Estimated by a model fitted to DFT

| Crystal | Functional | Work of separation [J/m²] |
|---|---|---|
| rock-salt TbAs (100) grown on tetragonal Hf3Te2 (001) | ML-estimated r2SCAN+rVV10 | 0.44 |